# Machine-learning estimates (not calculations)

CdGa2GeAs4 (I-4) by ML-HSE06 with spin-orbit coupling → predicted band gap 0.6 eV
Li4GeO4 (Cmcm) by ML-HSE06 → predicted band gap 6.2 eV